ML estimates for possibly hypothetical materials (not calculations).

| Compound | Symmetry | Functional | Lowest free-carrier plasma energy [eV] |
|---|---|---|---|
| BaCaIn7Mg8Zn7 | P-3m1, No. 164 | ML-r2SCAN | 3.52 |
| Fe2GaPt | P4/mmm, No. 123 | ML-r2SCAN | 4.60 |
| AlCu2Sc2 | P4/mbm, No. 127 | ML-r2SCAN | 3.36 |
| AsGe3La2Pd4 | P4mm, No. 99 | ML-r2SCAN | 4.06 |
| NiPa2Pt2 | I4/mmm | ML-r2SCAN | 3.29 |
| Mg3Pt7 | C2/m | ML-r2SCAN | 3.27 |
| GaMg5Pt4 | P4/mmm, No. 123 | ML-r2SCAN | 5.99 |
| Sc4Si | I4/m, No. 87 | ML-r2SCAN | 1.98 |
| Co3InTi2 | P4/mmm, No. 123 | ML-r2SCAN | 1.64 |
| GeZr4 | Fmmm, No. 69 | ML-r2SCAN | 2.36 |
| MoNi5Zr6 | Cmmm, No. 65 | ML-r2SCAN | 3.40 |
| Ca7Cu6In6 | P-3m1, No. 164 | ML-r2SCAN | 2.63 |
| AuGa5La8 | I-4, No. 82 | ML-r2SCAN | 1.09 |
| GeIr2Mn | P4/mmm, No. 123 | ML-r2SCAN | 3.00 |
| FePd5P | P4/mmm | ML-r2SCAN | 2.59 |
| chromium diphosphide (CrP2) | I4_1/amd, No. 141 | ML-r2SCAN | 1.62 |
| PtSnZn4 | C2/m, No. 12 | ML-r2SCAN | 4.80 |
| GaInSe | Cmcm, No. 63 | ML-r2SCAN+rVV10 | 1.54 |
| Cu2Mg3Pt2Sc3Zn14 | R-3m, No. 166 | ML-r2SCAN | 3.48 |
| Ca2CuLaNi8 | R-3m, No. 166 | ML-r2SCAN | 2.42 |
| LaCu2Si | I41/amd | ML-r2SCAN | 3.02 |
| La8O2OsP4W | Cmcm, No. 63 | ML-r2SCAN+rVV10 | 1.00 |
| La3Zn2Ga4 | Cm | ML-r2SCAN | 2.16 |
| AgCrGa3Ir6 | Cm, No. 8 | ML-r2SCAN | 1.90 |
| Hf4N5V | C2/m, No. 12 | ML-r2SCAN | 2.84 |
| Cu2Ir3Tb | P6/mmm, No. 191 | ML-r2SCAN | 2.97 |
| F11Hf2Pb | Ibam, No. 72 | ML-r2SCAN | 0.29 |
| CoRh9V2 | P4/mmm, No. 123 | ML-r2SCAN | 3.82 |
| CuNiPt2Sr | I-4m2, No. 119 | ML-r2SCAN | 3.01 |
| Al2Sn5 | C2/c, No. 15 | ML-r2SCAN | 3.71 |
| MgPd2Te | P4/mmm, No. 123 | ML-r2SCAN | 5.13 |
| Ga3Ni4PY2 | P-4m2, No. 115 | ML-r2SCAN | 2.53 |